Learned estimates of DFT results for known or invented materials

With ML-r2SCAN+rVV10, we obtain for Cd₄P₂₁I in Cmcm, no. 63 a bandgap pressure coefficient α_P of -104 meV/GPa.

Calculations on C₆H₄Br₃CsSb₂O₃ in P2₁/m, no. 11 with ML-r2SCAN+rVV10 yield a bandgap pressure coefficient α_P of -101 meV/GPa.

Calculations on W₂Ag₆O₇BrF₃ in P3m1, no. 156 with ML-DFT (r2SCAN) yield a bandgap pressure coefficient α_P of 3 meV/GPa.

With ML-r2SCAN+rVV10, we obtain for C₆H₁₀GeCl₄P₂ in P2₁/c, no. 14 a bandgap pressure coefficient α_P of -77 meV/GPa.

Calculations on C₁₀H₄O₂Ge₂ in P2₁/c, no. 14 with ML-r2SCAN+rVV10 yield a bandgap pressure coefficient α_P of -152 meV/GPa.

Calculations on CdGa4As4Se in R3m with ML-DFT (r2SCAN) yield a bandgap pressure coefficient α_P of 98 meV/GPa.

With ML-r2SCAN+rVV10, we obtain for Cs2Dy2ZnCdTe6 in Pna21 (remark: 4f levels left out) a bandgap pressure coefficient α_P of -92 meV/GPa.

Calculations on Ni₂Mg₃RaF₁₂ in P2₁, no. 4 with ML-DFT (r2SCAN) yield a bandgap pressure coefficient α_P of 12 meV/GPa.

Calculations on KReO2F4 in P-421m with ML-r2SCAN+rVV10 yield a bandgap pressure coefficient α_P of -5 meV/GPa.

With ML-r2SCAN+rVV10, we obtain for Sc₂₄GeTe₁₁S₂₄ in Pmmm, no. 47 a bandgap pressure coefficient α_P of -42 meV/GPa.

Calculations on Ca₃CO₅ in R3m, no. 160 with ML-DFT (r2SCAN) yield a bandgap pressure coefficient α_P of 20 meV/GPa.

Calculations on FeCo₃La₄S₁₂ in P-1, no. 2 with ML-r2SCAN+U yield a bandgap pressure coefficient α_P of -17 meV/GPa.

Calculations on C₆H₁₀CdCl₄Br₂ in P2₁/c, no. 14 with ML-r2SCAN+rVV10 yield a bandgap pressure coefficient α_P of 9 meV/GPa.

With ML-DFT (r2SCAN), we obtain for Cs2PbSn in C2/c a bandgap pressure coefficient α_P of -37 meV/GPa.

Calculations on Al₂OCl₇ in Cm, no. 8 with ML-r2SCAN+U+rVV10 yield a bandgap pressure coefficient α_P of -18 meV/GPa.

With ML-DFT (r2SCAN), we obtain for Ba2CoIO6 in Fm-3m a bandgap pressure coefficient α_P of 12 meV/GPa.

Calculations on Cu₅Tb₃GeP₃Se₁₁ in P-1, no. 2 with ML-DFT (r2SCAN) (remark: 4f levels left out) yield a bandgap pressure coefficient α_P of -11 meV/GPa.

Calculations on AsOClF₄ in I4cm, no. 108 with ML-r2SCAN+rVV10 yield a bandgap pressure coefficient α_P of -1 meV/GPa.

Calculations on Ga₃ErCl₁₂ in P3₁12, no. 151 with ML-r2SCAN+rVV10 (remark: 4f levels left out) yield a bandgap pressure coefficient α_P of -52 meV/GPa.

Calculations on TaCoSr₂O₆ in P3₁, no. 144 with ML-DFT (r2SCAN) yield a bandgap pressure coefficient α_P of 12 meV/GPa.

With ML-r2SCAN+rVV10, we obtain for C₁₆H₁₂Cl₂HgN₄O₂ in P-1, no. 2 a bandgap pressure coefficient α_P of -112 meV/GPa.

Calculations on V₃Gd₂O₈S₂ in Pnnm, no. 58 with ML-DFT (r2SCAN) yield a bandgap pressure coefficient α_P of -2 meV/GPa.

With ML-r2SCAN+rVV10, we obtain for CrSn₂O₆ in P-1, no. 2 a bandgap pressure coefficient α_P of 10 meV/GPa.